Learned estimates of DFT results for possibly hypothetical materials (not simulated directly)

MgAlZn₂Pd₄Pt₂Rh₄ (space group P-6, #174) by ML-DFT (r2SCAN) → colour CIELAB (L*) 83.3
Ge₈H₁₈BrZrO₂SZn (space group P-1, #2) by ML-r²SCAN+rVV10 shifted to the HSE06 gap → efficiency of an ideal solar cell 0.5 μm thick by direct absorption 8.8 %
Ca₂PdGa₇ (space group P-4m2, #115) by ML-DFT (r2SCAN) → interband ε2 (2 eV) 28.2
Sc₅S₇ (space group C2/m, #12) by ML-DFT (r2SCAN) → interband ε2 (1 eV) 5.26